Learned estimates of DFT results for real and hypothetical materials (not simulated directly):

ML-DFT (r2SCAN) gives LaZr4Ga2 in P42/mnm an imaginary part of the dielectric function at 633 nm of 20.8. ML-DFT (r2SCAN) predicts that MgNi6ZnO2 in Fm-3m, no. 225 has an imaginary part of the dielectric function at 633 nm of 12.7. ML-DFT (r2SCAN) gives Pt6ZnBi in P4/mmm an imaginary part of the dielectric function at 633 nm of 40.6. ML-DFT (r2SCAN) gives Rh4PtGa5 in P4/mmm, no. 123 an imaginary part of the dielectric function at 633 nm of 13.6. ML-DFT (r2SCAN) gives Rh3Ni2Se2 in R-3m an imaginary part of the dielectric function at 633 nm of 23.4. ML-r²SCAN+rVV10 predicts that Ce8SiTe4S3 in R-3m, no. 166 has an imaginary part of the dielectric function at 633 nm of 7.2. ML-DFT (r2SCAN) gives ZnPtGe in P213, no. 198 an imaginary part of the dielectric function at 633 nm of 22.5. ML-DFT (r2SCAN) gives SrZn11Ga in C2/m, no. 12 an imaginary part of the dielectric function at 633 nm of 37.9. ML-DFT (r2SCAN) gives Fe2AgTe4Pd5 in P-3m1 an imaginary part of the dielectric function at 633 nm of 17.7. ML-DFT (r2SCAN) predicts that CaRuNi in P-62m, no. 189 has an imaginary part of the dielectric function at 633 nm of 23.2. ML-DFT (r2SCAN) gives Ta7VPb7S22 in P42/m an imaginary part of the dielectric function at 633 nm of 5.6. ML-DFT (r2SCAN) predicts that Zn3Pt3Al2 in Pmmm has an imaginary part of the dielectric function at 633 nm of 11.6. ML-DFT (r2SCAN) gives Sr2Bi4Rh3P in C2/m, no. 12 an imaginary part of the dielectric function at 633 nm of 13.5. ML-DFT (r2SCAN) predicts that Hf2Fe3Cu4Ni2Rh in P4/mmm, no. 123 has an imaginary part of the dielectric function at 633 nm of 25.6. ML-DFT (r2SCAN) predicts that Nb5W2 in C2/m, no. 12 has an imaginary part of the dielectric function at 633 nm of 23.7. ML-DFT (r2SCAN) gives Sc2Ni3Zr in P-3m1 an imaginary part of the dielectric function at 633 nm of 9.4.